formula & symmetry & system & method & remark & result \\
\hline
orthorhombic InGaN2 (100) [wurtzite (11-20)] on SiO2 (100) [P41212] & - & - & ML-r2SCAN+rVV10 & this method failed a lab check & work of separation 2.5 J/m² \\
KVBI2F6 & P1 & - & ML-r2SCAN+rVV10 & - & hole mass 3.2 m_e \\
Li2Mg6In9Ga4 & P4/mmm & - & ML-r2SCAN & - & formation energy -0.1 eV/atom \\
tetragonal AlInP2 (100) [zincblende (110)] on PbFCl-type NdSF (001) & - & - & ML-r2SCAN+rVV10 with HSE06 band edges & 4f levels left out & valence offset (film less substrate) 1.5 eV \\
amorphous Bi–Te–Se (12 at.% Bi, 15 at.% Te and 73 at.% Se) & - & - & ML-r2SCAN+rVV10 & a learned potential made the glass & Young's modulus 16 GPa \\
Al0.375In0.625P/Al0.375Ga0.625As0.75Sb0.25 heterojunction on a (001) In0.375Ga0.625As substrate & - & - & ML-HSE06 + spin-orbit coupling & this method failed a lab check & hole barrier from the first layer into the second -0.7 eV \\
Cs2S3 (dicesium trisulfide) & Cmc21 & hydrogen interstitial (H_i) & ML-HSE06 & further charges may be stable & transition level above valence band (0/-1) 1.2 eV \\
TmNiGe(10-10) surface & P63/mmc & - & ML-r2SCAN & - & surface energy 1.9 J/m2 \\
Nb2GeSn2As & P4mm & - & ML-PBEsol & - & estimated band gap 0.0 eV \\
crystalline In3Ti/amorphous HfO2, with 2 interfacial O atoms per nm² & - & - & ML-r2SCAN & a learned potential made the glass & unrelaxed work of separation 2.2 J/m² \\
BaMgRu2O8 & P-3 & - & ML-r2SCAN & - & electronic permittivity by r2SCAN 3.8 \\
MoV2CAs2 & P-1 & - & ML-r2SCAN & - & shear modulus 103 GPa \\
BL NiTe2Os & - & - & ML-r2SCAN+rVV10 & this method failed a lab check & work of separation 0.47 J/m² \\
AlP/Ga0.4375Al0.5625P heterojunction on a (001) GaAs substrate & - & - & ML-HSE06 + spin-orbit coupling & this method failed a lab check & electron barrier from the first layer into the second 0.2 eV \\
amorphous B83Mo17 oxide & - & - & ML-r2SCAN+rVV10 & a learned potential made the glass & formation energy -2.5 eV/atom \\
La3NaO6 & Cmc21 & - & ML-r2SCAN & - & mean electron effective mass 4 m_e \\
Ge2Sb4Te9Se3 & Pc & - & ML-r2SCAN+rVV10 & - & formation energy -0.1 eV/atom \\
Cs2ZrBi2 & Ibam & - & ML-HSEsol & - & formation energy -0.5 eV/atom \\
amorphous Ga15Sb18Te67 & - & - & an ML model of a learned potential & - & density 5.7 g/cm³ \\
InCd3AlTe5 & C2221 & - & ML-HSE06 with spin-orbit coupling & - & estimated band gap 1.3 eV \\
BL MgCl2 & - & - & ML-r2SCAN+rVV10 & this method failed a lab check & work of separation 0.17 J/m² \\
LaSc5Ni4 & P4/mmm & - & ML-r2SCAN & - & formation energy -0.3 eV/atom \\
Li6SrCaFe4(PO4)6 & R-3 & - & ML-r2SCAN+U & without LO-TO splitting & highest zone-center phonon frequency 1145 cm-1 \\
TaN (10-11) [P-6m2] on orthorhombic SrSn (010) & - & - & ML-r2SCAN+rVV10 & this method failed a lab check & work of separation 1.9 J/m² \\
Be12Al5Zn8C10N5 & C2/m & oxygen atom occupying a carbon lattice site (OC) & ML-r2SCAN+rVV10 with HSE06 band edges & further charges may be stable & transition level above valence band (+1/0) 1.3 eV \\
amorphous Sb54K29P17 oxide & - & - & ML-r2SCAN+rVV10 & a learned potential made the glass & formation energy -1.8 eV/atom \\
cubic YB6 (111) on TiO2 (101) [I41/amd] & - & - & ML-r2SCAN+rVV10 & this method failed a lab check & work of separation 1.0 J/m² \\
t-ZrO2 (001) with a tetragonal TaMoN (001) overlayer & - & - & ML-r2SCAN+rVV10 with HSE06 band edges & this method failed a lab check & electron barrier 1.0 eV \\
V2O5 (001)/Pb (001) interface & - & - & ML-r2SCAN+rVV10 with HSE06 band edges & - & electron barrier 0.5 eV \\
LiYB2Te2S2(01-18) surface & R-3m & - & ML-r2SCAN & - & ionization energy 5.0 eV \\
amorphous Zr45Y44Hf11 oxide & - & - & ML-r2SCAN+rVV10 & a learned potential made the glass & density 5.8 g/cm³ \\
YLuO3/LaScO3 heterojunction on a (001) K0.5Ag0.5TaO3 substrate & - & - & an ML model of a dielectric-dependent hybrid + spin-orbit coupling & this method failed a lab check & electron barrier from the first layer into the second -0.5 eV \\